Estimates, from a fitted model

For each compound: ML-estimated enthalpy of formation ΔH_f [eV/atom]; ML-estimated highest zone-centre phonon frequency [cm-1]; ML-estimated bulk modulus [GPa]; ML-estimated fusion temperature [K]
Pt₉Ge₂ -0.21, 219, 241, 1435
Fe₂Ge₄Pd -0.20, 283, 132, 1059
Mg2SiH2O5 -2.59, 2990, 70, 1315
CeSn4Pd -0.61, 185, 75, 1154
Ga₂₁Pt₈ -0.50, 240, 124, 990
Y₀.₉₀₂₄Ho₀.₀₅₇₆Te -1.68, 192, 64, 2063
Cs₃Ge₂ -0.30, 218, 13.8, 786
GaOF -2.61, 763, 128, 1690
RbLi₃Y₄F₁₆ -4.04, 484, 71, 1094
Ba3Si5 -0.50, 447, 33.6, 1454
Cs2KNdCl6 -2.48, 268, 17.6, 1123
Si5Se3S7 -0.78, 591, 14.9, 920
Cs2GeH10Na2Zn -0.20, 1732, 16.1, 593
NiS₆O₁₃ -1.21, 1222, 21.6, 529
Rh₂.₉₉P₀.₀₁S₂ -0.40, 424, 177, 1534
RbBrO₂F₂ -1.16, 753, 15.0, 484
Co₃Sn₂S₀.₈₆Se₁.₁₄ -0.32, 370, 102, 1149
BaCl₂F₈ -1.60, 745, 15.3, 357
ZrPtCuO₅ -1.85, 728, 171, 1728
BaTi₂Ni₂SO₁₀ -2.43, 1082, 81, 1535
Cr₇Si₃ -0.29, 444, 172, 1955
Y₂OsS₅ -1.61, 405, 90, 1680
CaCoGe (I4₁md) -0.47, 271, 51, 1354
Cd2Zn11 -0.03, 167, 61, 645
NaTi₂AlO₆ -3.16, 863, 128, 1642
Si₂Ta₃ -0.57, 475, 225, 2837
In₃Se₅ -0.57, 238, 30.2, 1155
Ba₆P₇SN₁₅ -1.22, 1200, 102, 1777
In₇Co₃ -0.06, 229, 95, 963
Er2Ti2Se7 (Fd-3m) -1.59, 269, 69, 1499
Tl3Ag5Sb2S10 -0.22, 359, 32.6, 817
Zr3V6In2Au2 -0.26, 289, 145, 1636